Compound & Functional & Remark & Formation energy [eV/atom] \\
\hline
amorphous (SrO)0.49(SiO2)0.44(MgO)0.07 & ML-r2SCAN & a learned potential made the glass & -3.2 \\
amorphous Mg63As32Ti5 oxynitride with 36% N & ML-r2SCAN & a learned potential made the glass & -2.0 \\
amorphous (Y2O3)0.405(Ga2O3)0.319(TiO2)0.276 & ML-r2SCAN & a learned potential made the glass & -3.1 \\
amorphous Al55Si41Ti4 oxide & ML-r2SCAN & a learned potential made the glass & -3.0 \\
amorphous Si88La12 oxide & ML-r2SCAN & a learned potential made the glass & -3.0 \\
amorphous Sb10Te8S82 (at.%) & ML-r2SCAN+D3 & a learned potential made the glass & 0.0 \\
amorphous Ge41Sb24S35 (at.%) & ML-r2SCAN+D3 & a learned potential made the glass & -0.1 \\
melt-quenched amorphous Ga0.58Y0.42OxNy (N/(N+O) = 0.26) & ML-r2SCAN & a learned potential made the glass & -2.4 \\
amorphous (SiO2)0.919(Ta2O5)0.081 & ML-r2SCAN & a learned potential made the glass & -2.9 \\
amorphous Ge12Si14Sb7Se46S21 (at.%) & ML-r2SCAN+D3 & a learned potential made the glass & -0.3 \\
amorphous Ge14Sb37S49 (at.%) & ML-r2SCAN+D3 & a learned potential made the glass & -0.2 \\
amorphous Ge27Si8As8Te41Se16 (at.%) & ML-r2SCAN+D3 & a learned potential made the glass & 0.0 \\